Within ML-r²SCAN+rVV10, tetragonal AlAs₃CdGe (P4̄, No. 81) is found to have a K0 of 68 GPa.
Within ML-HSE06+SOC, In0.75Ga0.25As/In0.75Ga0.25As0.9375P0.0625 on GaSb(001) (remark: this method failed a lab check) is found to have a conduction-band offset (second layer minus the first layer) of 0.03 eV.
Within ML-r²SCAN with HSE06's shift, amorphous Si72La20Hf8 oxide (remark: a learned potential made the glass; this method failed a lab check) is found to have an estimated Tauc band gap of 6.46 eV.
Fddd TiSi2(010) on R-3m NaInS2(10-14) was studied in ML-r²SCAN+rVV10 (remark: this method failed a lab check), where its separation work equals 0.95 J m-2.
Within ML-r²SCAN with hybrid band edges, Lu₀.₆Tm₀.₄Se₁.₅ deposited on 4H-SiC (remark: a learned potential made the glass; this method failed a lab check; 4f levels left out) is found to have a CBO (insulator relative to the semiconductor) of 0.10 eV.
TiCuTa (Pnma) was studied in ML-DFT-r2SCAN (remark: without LO-TO splitting), where its highest optical phonon frequency at Γ equals 270 cm⁻¹.
the Pb₂ZrTiO₆(110) (I4mm) [perovskite (100)]/BN(0001) (P6₃/mmc) interface was studied in ML-r²SCAN+rVV10 with HSE06 band edges, where its valence-band offset (film minus the substrate) equals 1.06 eV.
Within ML-r²SCAN+rVV10, amorphous Sn64Si23Sr13 oxide (remark: a learned potential made the glass) is found to have a density of 5.30 g/cm3.
glassy In₀.₅₃Ga₀.₃₈Sn₀.₀₉Ox was studied in ML-DFT-r2SCAN (remark: a learned potential made the glass), where its static relative permittivity equals 14.5.
the CdNi/Al₂O₃ interface was studied in ML-DFT-r2SCAN (remark: a learned potential made the glass; this method failed a lab check), where its effective work function equals 3.88 eV.
Within ML-r²SCAN+rVV10, amorphous In15Se78Te7 (remark: a learned potential made the glass) is found to have a density of 4.87 g/cm3.
glassy Si₀.₅₈Y₀.₄₂O₁.₇₉ was studied in ML-DFT-r2SCAN (remark: a learned potential made the glass), where its static relative permittivity equals 9.5.
The (011) facet of monoclinic B₂O₄Sr (P2₁/c, No. 14) was studied in ML-DFT-r2SCAN, where its γ_surf equals 0.83 J m-2.
Mg2Fe12PdPb3 (P21/c) was studied in ML-DFT-r2SCAN, where its elastic shear modulus equals 33.2 GPa.
Within ML-DFT-HSE06, Li on Al's site in LiAgAl2Te4 (I-4) (remark: further charges may be stable) is found to have a charge-state transition level (+1/0) referenced to the VBM of 0.23 eV.
Within ML-r²SCAN+rVV10, a film of Re(0001) on B-terminated rhombohedral MoB2-structured MoB₂(0001) (remark: this method failed a lab check) is found to have an ideal work of separation (W_sep) of 4.83 J m-2.
TaN(101̄0) (P6̄m2)/BaHBr(001) (P4/nmm) was studied in ML-r²SCAN+rVV10 (remark: this method failed a lab check), where its separation work equals 0.29 J m-2.
The (001) facet of monoclinic CsMgN₃·6H₂O (C2/c, No. 15) was studied in ML-DFT-r2SCAN, where its γ_surf equals 0.20 J m-2.
Ti₀.₇Mg₀.₃O₁.₇ deposited on MoS₂ monolayer was studied in ML-r²SCAN with hybrid band edges (remark: a learned potential made the glass; this method failed a lab check), where its CBO (insulator relative to the semiconductor) equals 1.16 eV.
Fe6Ga2N (Fm-3m) was studied in ML-DFT-PBEsol, where its elastic shear modulus equals 72 GPa.
Hᵢ in monoclinic GeO₅Sn₃ (P2₁, No. 4) was studied in an ML model of the study of a defect (r²SCAN, against HSE06's band edges) (remark: further charges may be stable), where its defect formation energy for a midgap Fermi level, minimized over the allowed atomic chemical potentials equals 1.18 eV.
triclinic La₄O₁₂Ti₃ (P1, No. 1) was studied in ML-r²SCAN and HSE06, where its εs equals 46.6.
amorphous Cr51La32Hf12Si5 oxide was studied in ML-DFT-r2SCAN (remark: a learned potential made the glass), where its static relative permittivity equals 15.9.
Within ML-r²SCAN+rVV10 with HSE06 band edges, ThSe(100) (Fm3̄m)/GeTe(100) (Fm3̄m) (remark: this method failed a lab check) is found to have an n-SBH of 0.01 eV.